| Compound | Method | Remark | Result |
|---|---|---|---|
| junction between Ga$_{0.6875}$In$_{0.3125}$As and GaSb$_{0.4375}$P$_{0.5625}$, pseudomorphic on Ge(110) | ML-HSE06 + SOC | this method failed a lab check | conduction band offset (GaP$_{0.5625}$Sb$_{0.4375}$ relative to In$_{0.3125}$Ga$_{0.6875}$As) 0.44 eV |
| junction between Zn$_{0.75}$Cd$_{0.25}$S$_{0.5}$Te$_{0.5}$ and Ga$_{0.5625}$Al$_{0.4375}$As, pseudomorphic on InP(001) | ML-HSE06 + SOC | this method failed a lab check | conduction band offset (Al$_{0.4375}$Ga$_{0.5625}$As relative to Zn$_{0.75}$Cd$_{0.25}$S$_{0.5}$Te$_{0.5}$) -0.01 eV |
| junction between Al$_{0.3125}$In$_{0.6875}$As and GaSb$_{0.3125}$As$_{0.6875}$, pseudomorphic on In$_{0.9375}$Ga$_{0.0625}$P(110) | ML-HSE06 + SOC | this method failed a lab check | conduction band offset (GaAs$_{0.6875}$Sb$_{0.3125}$ relative to In$_{0.6875}$Al$_{0.3125}$As) -0.04 eV |
| junction between GaSb$_{0.5}$As$_{0.5}$ and GaSb, pseudomorphic on In$_{0.875}$Ga$_{0.125}$As(001) | ML-HSE06 + SOC | this method failed a lab check | conduction band offset (GaSb relative to GaAs$_{0.5}$Sb$_{0.5}$) 0.45 eV |
| junction between InSb and Mg$_{0.375}$Cd$_{0.625}$Te, pseudomorphic on CdTe(001) | ML-HSE06 + SOC | this method failed a lab check | conduction band offset (Cd$_{0.625}$Mg$_{0.375}$Te relative to InSb) 0.76 eV |
| junction between Sn$_{0.0625}$Ge$_{0.9375}$ and InP, pseudomorphic on Ge(001) | ML-HSE06 + SOC | this method failed a lab check | conduction band offset (InP relative to Ge$_{0.9375}$Sn$_{0.0625}$) -0.02 eV |
| junction between Al$_{0.375}$In$_{0.625}$P and GaP$_{0.1875}$As$_{0.8125}$, pseudomorphic on InAs(110) | ML-HSE06 + SOC | this method failed a lab check | conduction band offset (GaAs$_{0.8125}$P$_{0.1875}$ relative to In$_{0.625}$Al$_{0.375}$P) -0.57 eV |
| junction between Ge and GaP$_{0.25}$As$_{0.75}$, pseudomorphic on In$_{0.375}$Al$_{0.625}$As(001) | ML-HSE06 + SOC | this method failed a lab check | conduction band offset (GaAs$_{0.75}$P$_{0.25}$ relative to Ge) 0.21 eV |